non-crystalline TiO₂-La₂O₃-SiO₂ (29.3 mol% SiO₂ and 22 mol% La₂O₃, balance TiO₂) / ML-r²SCAN+rVV10 (remark: a learned potential made the glass) / Young's modulus of elasticity: 89 GPa
non-crystalline B₁₆C₇₉Ta₅ (3.259 g/cm3) / ML-r²SCAN+rVV10 (remark: a learned potential made the glass) / Young's modulus of elasticity: 670 GPa
non-crystalline Si₀.₆₆Ca₀.₃₄OxNy (N/(N+O) = 0.51) / ML-r²SCAN+rVV10 (remark: a learned potential made the glass) / Young's modulus of elasticity: 119 GPa
non-crystalline B₃₇Hf₁₂Si₅₁ / ML-r2SCAN (remark: a learned potential made the glass; the modulus is about 15% above a fully relaxed glass's) / Young's modulus of elasticity: 128 GPa
amorphous Zr49Ga33Sb11Al7 oxynitride with 34% N / ML-r²SCAN+rVV10 (remark: a learned potential made the glass) / Young's modulus of elasticity: 131 GPa
non-crystalline Y₂O₃-doped SiO₂ (15.6 mol% Y₂O₃) / ML-r²SCAN+rVV10 (remark: a learned potential made the glass) / Young's modulus of elasticity: 76 GPa
non-crystalline Si₀.₈₇La₀.₁₃OxNy (N/(N+O) = 0.31) / ML-r²SCAN+rVV10 (remark: a learned potential made the glass) / Young's modulus of elasticity: 109 GPa
non-crystalline TiO₂-SiO₂-Bi₂O₃-Y₂O₃ (15.8 mol% SiO₂, 6.8 mol% Bi₂O₃ and 6.2 mol% Y₂O₃, balance TiO₂) / ML-r²SCAN+rVV10 (remark: a learned potential made the glass) / Young's modulus of elasticity: 102 GPa
amorphous Si50Al32Zr18 oxide / ML-r²SCAN+rVV10 (remark: a learned potential made the glass) / Young's modulus of elasticity: 88 GPa
non-crystalline Hf₀.₄₂Zr₀.₃₇La₀.₂₁OxNy (N/(N+O) = 0.29) / ML-r²SCAN+rVV10 (remark: a learned potential made the glass) / Young's modulus of elasticity: 129 GPa
non-crystalline Ba₁₃S₃Si₃₈Te₄₆ / ML-r²SCAN+rVV10 (remark: a learned potential made the glass) / Young's modulus of elasticity: 25.1 GPa
amorphous Ta55Hf29Al9Nb7 oxide / ML-r²SCAN+rVV10 (remark: a learned potential made the glass) / Young's modulus of elasticity: 104 GPa
a-B₁₃Fe₄₀Ir₂₄Zn₂₃ / ML-r2SCAN (remark: a learned potential made the glass; the modulus is about 15% above a fully relaxed glass's) / Young's modulus of elasticity: 130 GPa
non-crystalline Al₀.₈₆Si₀.₁₄OxNy (N/(N+O) = 0.25) / ML-r²SCAN+rVV10 (remark: a learned potential made the glass) / Young's modulus of elasticity: 174 GPa
amorphous Si38Zr32Al30 oxide / ML-r²SCAN+rVV10 (remark: a learned potential made the glass) / Young's modulus of elasticity: 100 GPa
amorphous Ta84H16 at 2.853 g/cm³ / ML-r²SCAN+rVV10 (remark: a learned potential made the glass) / Young's modulus of elasticity: 232 GPa
non-crystalline Ge₄₂S₅₁Te₇ / ML-r²SCAN+rVV10 (remark: a learned potential made the glass) / Young's modulus of elasticity: 26.2 GPa
non-crystalline Li₂O/Ta₂O₅-doped ZrO₂ (16 mol% Li₂O and 6.7 mol% Ta₂O₅) / ML-r²SCAN+rVV10 (remark: a learned potential made the glass) / Young's modulus of elasticity: 121 GPa
non-crystalline Se₂₈Sr₉Te₆₃ / ML-r²SCAN+rVV10 (remark: a learned potential made the glass) / Young's modulus of elasticity: 20.2 GPa
amorphous Hf46B42Nb12 oxide / ML-r²SCAN+rVV10 (remark: a learned potential made the glass) / Young's modulus of elasticity: 95 GPa
non-crystalline Si₀.₉₂Bi₀.₀₈O₁.₉₆ / ML-r²SCAN+rVV10 (remark: a learned potential made the glass) / Young's modulus of elasticity: 62 GPa
a-Al₅₆La₃₅Nb₉ / ML-r2SCAN (remark: a learned potential made the glass; the modulus is about 15% above a fully relaxed glass's) / Young's modulus of elasticity: 63 GPa
non-crystalline Ge₃₄Sb₉Se₃₀Te₂₇ / ML-r²SCAN+rVV10 (remark: a learned potential made the glass) / Young's modulus of elasticity: 23.2 GPa
amorphous Nb63Cr37 oxide / ML-r²SCAN+rVV10 (remark: a learned potential made the glass) / Young's modulus of elasticity: 58 GPa
non-crystalline Al₂O₃-Lu₂O₃-TiO₂ (37 mol% Lu₂O₃ and 14.8 mol% TiO₂, balance Al₂O₃) / ML-r²SCAN+rVV10 (remark: a learned potential made the glass) / Young's modulus of elasticity: 128 GPa
non-crystalline Nb₇₄S₂₆ / ML-r²SCAN+rVV10 (remark: a learned potential made the glass) / Young's modulus of elasticity: 143 GPa
a-Fe₆₈P₁₇Ti₁₅ / ML-r2SCAN (remark: a learned potential made the glass; the modulus is about 15% above a fully relaxed glass's) / Young's modulus of elasticity: 144 GPa
non-crystalline H₄₃Sb₅₇ (1.718 g/cm3) / ML-r²SCAN+rVV10 (remark: a learned potential made the glass) / Young's modulus of elasticity: 28.9 GPa
amorphous Ti74Hf26 oxide / ML-r²SCAN+rVV10 (remark: a learned potential made the glass) / Young's modulus of elasticity: 131 GPa
a-Si₂₉Ti₈W₆₃ / ML-r2SCAN (remark: a learned potential made the glass; the modulus is about 15% above a fully relaxed glass's) / Young's modulus of elasticity: 225 GPa
non-crystalline TeO₂-PbO (39 mol% PbO, balance TeO₂) / ML-r²SCAN+rVV10 (remark: a learned potential made the glass) / Young's modulus of elasticity: 31.8 GPa
amorphous Sc85Si15 oxide / ML-r²SCAN+rVV10 (remark: a learned potential made the glass) / Young's modulus of elasticity: 127 GPa